Surrogate-model predictions

## LaSF (001) with a PrOBr (001) overlayer
surrogate r2SCAN+rVV10 results
work of separation: 0.69 J m-2